Surrogate-model predictions

Si₃Ge (210) [diamond structure (310)] deposited on BeAl₂O₄ (100) was studied in surrogate r2SCAN+rVV10, where its W_sep equals 1.76 J m⁻².
Within surrogate r2SCAN+rVV10, Co₂Si (001) deposited on AgScO₂ (0001) (remark: this method failed a lab check: work of separation) is found to have a W_sep of 2 J m⁻².